ML estimates for materials that may not exist (not first-principles results).

At the ML-r2SCAN level, Sr3LaV3O12 (Cm) shows an energy separation to the next conduction band of 0.04 eV. At the ML-PBEsol level, WN (Pm-3m) shows a total magnetic moment per atom of 0.000 Bohr magnetons per atom.